Compound; Space group; Method; Remark; top zone-centre optical mode [1/cm]
MgCd2Se3; Imm2; ML-r2SCAN+rVV10; without LO-TO splitting; 285
Bi3Ag2Y3Sb4Te4; Cm; ML-HSEsol; without LO-TO splitting; 181